# Approximate values from a learned model for known or invented materials (not calculations)

| compound | space group | theory | result |
|---|---|---|---|
| c-BN(001) contacted by ScZn | - | ML-r²SCAN | interface energy E_int 1.9 J/m^2 |
| KMgTaS3 | P21/m | ML-r²SCAN | predicted bandgap energy 0.1 eV |